README: all listed values are machine-learned estimates of what the stated method would give and should not be cited as calculations or measurements. Some random noise has been added.

For interstitial Hf complexed with interstitial H in ceria (CeO₂) (#225), the estimated HSE06 binding energy (positive if they attract) (between neutral defects) is about 1.0 eV.
For the total binding energy (fully separated minus clustered, neutral charge states throughout) for a dopant-vacancy complex of composition Ge2As2V in diamond cubic silicon, the estimated HSE06 value is 4.45 eV.
The value we adopt for the estimated r²SCAN segregation energy of interstitial Pd sitting between the PdGe (MnP type) film and the Si (111) surface (remark: an idealized interface) is about -1.8 eV.
Our estimated r²SCAN estimate of the relaxed interfacial work of separation for Al<sub>3</sub>Sc (111) bonded to TiSi (001) with O at an areal density of 8.5 nm^-2 in between (remark: not checked against measurements) is about 0.8 J/m².
The estimated HSE06 value of the binding energy Eb for neutral pair from neutral constituents (energy cost of separating the pair) for the C–Ta complex (Cᵢ–Ta(Ge)) in diamond-cubic germanium (Fd-3m) is 2.5 eV.
The estimated HSE06 data give the complex binding energy (energy released on pairing) for neutral defects for interstitial Cu next to interstitial Ti in zinc-blende AlAs (F-43m) as about 0.7 eV.
Property: binding energy of the complex for neutral defects (energy released on pairing); system: Au on Si's site next to S on C's site in 4H-SiC (P63mc); estimated HSE06 value: 4.2 eV.
Modelling diamond-cubic Ge (Fd-3m) containing interstitial vanadium attached to a vacancy whose nearest neighbours include one P (remark: all defects neutral) with estimated HSE06, one finds that the stepwise interstitial binding energy is 3.87 eV.
Note on RhTe<sub>2</sub> on Ge (110) with the vanadium interstitial at the interface (remark: an idealized interface): best-site segregation energy (interface minus semiconductor interior) with estimated r²SCAN is -2.84 eV.
For the binding energy (positive if they attract) (between neutral defects) for a nearest-neighbor $\mathrm{Pt_{i}}$–$\mathrm{Zn_{Ge}}$ pair in Ge, the estimated HSE06 value is 1.79 eV.
Result for substitutional silver neighboring substitutional vanadium in diamond-cubic germanium, estimated HSE06 level, Eb (positive means attraction) for neutral defects: 0.85 eV.
In this work, the segregation energy (dopant energy at the best interface site minus that inside the semiconductor) for the Mo interstitial at the V/Ge (100) interface (remark: an idealized interface) at the estimated r²SCAN level is about -3.7 eV.
Using estimated HSE06, we find that the total cluster binding energy for the C3BiV complex in diamond cubic silicon (remark: all defects neutral) is about 3.9 eV.
